Machine-learning estimates, not calculations

* monoclinic HfO2 [P21/c], In on Hf's site next to Nb on Hf's site: ML-predicted HSE06 (remark: shallow levels aren't counted) transition level below conduction band (+1/0) 5.34 eV